Estimates from a network trained on simulations for known or invented materials (not first-principles results):

ML-r²SCAN+rVV10 with HSE06 band edges predicts that YAG(110) (Ia-3d) covered by tungsten(110) (Im-3m) (remark: this method failed a lab check) has an n-type Schottky barrier height of 1.92 eV. ML-r²SCAN+rVV10 predicts that orthorhombic LiC3H6S3I (Ima2, No. 46) has a me* of 2.37 m_e. ML-r2SCAN predicts that monoclinic Ir3RuCo (C2/m, No. 12) has a ΔHf of 0.03 eV atom⁻¹. ML-r²SCAN with hybrid band edges gives an amorphous Sm0.6Be0.4O1.3/gallium nitride stack (remark: a learned potential made the glass; this method failed a lab check; 4f levels left out) a conduction-band edge of Sm0.6Be0.4O1.3 above that of GaN of 1.66 eV.